{"compound": "amorphous As54La23Al23 oxide", "method": "ML-HSE06 hybrid DFT", "remark": "a learned potential made the glass", "predicted gap with tail states [eV]": 4.99}
{"compound": "trigonal Ba3ScTi2O9", "space_group": "P-3m1", "method": "ML-r2SCAN meta-GGA", "mean linear thermal expansion at 300 K [ppm/K]": 11.3}
{"compound": "tetragonal AgIn3P2Te2", "space_group": "P-4m2", "method": "ML-HSE06+D3", "predicted band gap [eV]": 0.75}
{"compound": "Bi(0001)/Na2O(111) interface", "method": "ML-r2SCAN+rVV10", "remark": "this method failed a lab check", "work of separation [J/m²]": 0.30}
{"compound": "LaF3", "space_group": "P63/mmc", "system": "(10-10) surface, from the bulk band edges", "method": "ML-HSE06 hybrid DFT", "ionization energy [eV]": 9.53}
{"compound": "Ga3PO4", "space_group": "P63", "system": "interstitial Ga, in the growth that favours it most", "method": "ML-r2SCAN with HSE06 band edges", "remark": "further charges may be stable", "formation energy with Fermi level in mid gap [eV]": 1.70}
{"compound": "LaZrScVN5", "space_group": "P-3", "system": "(0001) surface, from the bulk band edges", "method": "ML-HSE06 hybrid DFT", "ionization energy [eV]": 3.94}
{"compound": "tetragonal CuBe2GaTe4", "space_group": "I-4", "method": "ML-r2SCAN meta-GGA", "bulk modulus [GPa]": 57}
{"compound": "orthorhombic Na2SnIrO2", "space_group": "Fmmm", "method": "ML-HSEsol", "predicted band gap [eV]": 0.00}
{"compound": "mcconnellite (CuCrO2)", "system": "(10-14)-oriented surface, from the bulk band edges", "method": "ML-r2SCAN+U", "ionization energy [eV]": 4.79}
{"compound": "tetragonal MgSb2O4", "space_group": "I-4m2", "method": "ML-r2SCAN meta-GGA", "shear modulus [GPa]": 20.0}
{"compound": "triclinic LiIn11Si12Se36", "space_group": "P1", "method": "ML-HSE06+D3", "formation energy [eV per atom]": -0.55}